Machine-learning estimates, not calculations

Q: What does estimated r²SCAN+rVV10 give for a CuAu(101)/B-terminated VB$_{2}$(0001) stack (remark: this method has passed no lab check, and failed one on pairs that react)?
A: The work of separation is 2.85 J/m².

Task: estimate the estimated r²SCAN+rVV10 result for cubic SiGe(110) covered by tetragonal TaP(001) (remark: this method failed a lab check: work of separation).
Answer: work of separation 4.19 J/m²

Q: What does estimated r²SCAN+rVV10 give for hexagonal Zr$_{5}$Al$_{3}$C(0001) covered by fcc Pt(111)?
A: The work of separation is 5.04 J/m².

Q: What does estimated r²SCAN+rVV10 give for CrB-type TaB(010) covered by cubic ScAl$_{3}$(110)?
A: The work of separation is 3.88 J/m².